Compound; Space group; System; Functional; Formation energy of a close antisite pair [eV]
Y5Ag2Sb; I4/mcm, No. 140; interchange of one Sb atom and one Y atom, charge: 0; ML-r²SCAN+rVV10; 2.51